Crystal & Space group & System & Functional & Activation energy for migration [eV] \\
\hline
SrBe2P2 & P-3m1 & V(Sr) migration, ion charge: 3, path: the easiest & ML-r2SCAN on a learned potential's paths & 1.30 \\
Mg4SiN4 & P6_3mc & V(Mg) migration, ion charge: 3, path: the easiest & ML-HSE06 on a learned potential's paths & 1.05 \\